Neural-network predictions for real and hypothetical materials (not simulated directly).

- Bi2Te2S in R-3m: ML-HSE06+D3, of the electrons alone, at long wavelengths birefringence 0.92
- Bi14Cs10O25Cl2 in F23: ML-r2SCAN shifted to the HSE06 gap refractive index at 589 nm 2.0
- TcMo2IrU8 in Pmmm: ML-LDA volume 17 Å³/atom
- OsCs4O4 in C2/m: ML-HSE06 refractive index 1.9
- Mg11CdSi2Sn2P24 in C2: ML-r²SCAN predicted band gap with spin-orbit coupling 1.6 eV
- Ta6NiAl in Amm2: ML-r²SCAN magnetisation 0.02 T
- Sc5GeSb2 in Pnma: ML-r²SCAN permittivity at 633 nm (ε1) 4
- barium hydride fluoride in P4/nmm: ML-r2SCAN+rVV10 and r2SCAN electron Frohlich coupling 2.7
- Pt5Ag5LaBa in P6/mmm: ML-r²SCAN wavelength (dip in reflectance) 488 nm
- Cu15InVMg2Gd3 in P3m1: ML-r²SCAN rms Fermi velocity 3.3 ×10⁵ m/s
- LiAlSiS4 in Fdd2, Al on Li's site, in the growth that favours it most: ML-r2SCAN with HSE06 band edges (remark: further charges may be stable) formation energy with Fermi level at valence band top (charge +2) -2.9 eV
- Mo2Zn3O9 in P2_1/m, Cl incorporated on the O sublattice (ClO): ML-HSE06 (remark: further charges may be stable) transition level below conduction band (0/-1) 0.4 eV
- RhMg2Ba in Pnma: ML-r²SCAN reflectance (450 nm) 52 %
- ordered Cd0.25Hg0.75Se in I-42m, T = 300 K: ML-r2SCAN+rVV10 isochoric heat capacity 1.4 MJ/(m³ K)
- CoH17C8N2 in C2/m: ML-r2SCAN+SOC valence spin splitting 0.0 meV
- Zn10AgSr in Pmmm: ML-r²SCAN unscreened plasma energy of free electrons 5.6 eV